{"compound": "La(111) on Ta2O5(110)", "method": "ML-r²SCAN+rVV10 with HSE06 band edges", "electron injection barrier [eV]": 0.63}
{"compound": "Mg15Zn16BPTe31", "space_group": "Cm, no. 8", "method": "ML-HSEsol", "estimated bandgap [eV]": 2.22}
{"compound": "amorphous SiO2/HfO2 with an oxide layer of 50% Be and 50% Nb", "method": "ML-r2SCAN", "remark": "a learned potential made the glass; this method failed a lab check; the HfO2 is largely crystalline", "change in threshold voltage [V]": -0.029}
{"compound": "Ba2RaTbPa3S12", "space_group": "P-1, no. 2", "method": "ML-r²SCAN+rVV10", "formation energy [eV per atom]": -2.13}
{"compound": "InAs3O9", "space_group": "C2/c, no. 15", "method": "ML-r2SCAN", "remark": "without LO-TO splitting", "top zone-centre optical mode [cm-1]": 1008}
{"compound": "HfH2Se", "space_group": "R3m, no. 160", "method": "ML-r²SCAN and r²SCAN+rVV10", "static dielectric constant": 21.8}
{"compound": "Mn3Sb2Os2W3O23", "space_group": "P-1, no. 2", "method": "ML-r²SCAN+U", "estimated bandgap [eV]": 0.34}
{"compound": "SrBi2O6", "space_group": "P21/c, no. 14", "system": "H interstitial, in the growth limit that most favours this defect", "method": "ML-r²SCAN with HSE06 band edges", "remark": "further charges may be stable", "formation energy with the Fermi level at midgap [eV]": -0.59}
{"compound": "Sn on a 3C-SiC(110) substrate", "method": "ML-r²SCAN with HSE06 band edges", "remark": "this method failed a lab check", "electron injection barrier [eV]": 0.59}
{"compound": "TiSn4O10", "space_group": "P-1, no. 2", "method": "ML-r2SCAN", "isotope-pure κ_ph at T = 300 K, averaged over directions (BTE, r2SCAN) [W/(m·K)]": 19.1}
{"compound": "CuAl5O8", "space_group": "F-43m, no. 216", "system": "Al vacancy, in the growth limit that most favours this defect", "method": "ML-r²SCAN with HSE06 band edges", "remark": "further charges may be stable", "formation energy with the Fermi level at midgap [eV]": -0.59}
{"compound": "Na2AgInCl6", "space_group": "R3, no. 146", "method": "ML-r²SCAN+rVV10", "CBM effective mass [mₑ]": 0.51}
{"compound": "In6B", "space_group": "C2/m, no. 12", "system": "(40-1)-oriented surface", "method": "an ML model of the study of adsorption in HSE06 (starting from r²SCAN's structures)", "DFT-HSE06 adsorption energy of atomic carbon [eV]": 3.88}
{"compound": "GaAs/InGaAs (50% In) heterojunction, strained to GaAs (001)", "method": "ML-HSE06 + SOC", "remark": "this method failed a lab check", "VBO (GaAs − In0.5Ga0.5As) [eV]": -0.18}
{"compound": "Ti6PdGe", "space_group": "P-6m2, no. 187", "system": "(20-21)-oriented surface", "method": "ML-PBEsol", "surface energy σ [J m-2]": 2.08}
{"compound": "Tl19Se18", "space_group": "P-3m1, no. 164", "method": "ML-r²SCAN+rVV10", "estimated bandgap [eV]": 0.00}
{"compound": "amorphous Si76H24 (mass density 2.284 g cm⁻³)", "method": "ML-r2SCAN", "remark": "a learned potential made the glass", "static relative permittivity": 14.8}
{"compound": "RbI2Cl5", "space_group": "P-1, no. 2", "system": "(010)-oriented surface", "method": "ML-r²SCAN+rVV10", "surface energy σ [J m-2]": 0.15}
{"compound": "Y2Se3 (yttrium(III) selenide)", "space_group": "Pnma, no. 62", "system": "(100)-oriented surface, from the bulk band edges", "method": "ML-r2SCAN", "E_vac − E_VBM [eV]": 5.77}
{"compound": "amorphous 67.5SiO2–19.9Ta2O5–12.6La2O3 (mol%)", "method": "ML-r2SCAN", "remark": "a learned potential made the glass", "formation energy per atom (ΔE_f) [eV per atom]": -3.09}
{"compound": "GaPaO4", "space_group": "I41md, no. 109", "system": "calculated at 300 K", "method": "ML-r²SCAN+U", "monoisotopic lattice thermal conductivity [W/(m·K)]": 5.8}
{"compound": "ZnCdSe (81.25% Zn)/Al0.3125Ga0.6875As0.4375P0.5625 heterojunction, strained to In0.25Ga0.75As (001)", "method": "ML-HSE06 + SOC", "remark": "this method failed a lab check", "CBO (Al0.3125Ga0.6875As0.4375P0.5625 − Zn0.8125Cd0.1875Se) [eV]": 0.23}
{"compound": "PaV15Sn9Pt5", "space_group": "P63/mcm", "method": "ML-r2SCAN", "orientation-averaged linear expansion coefficient α(300 K) [ppm/K]": 10.3}
{"compound": "Au2MnTe", "space_group": "P-6m2, no. 187", "method": "ML-r2SCAN", "intraband plasma frequency [eV]": 2.98}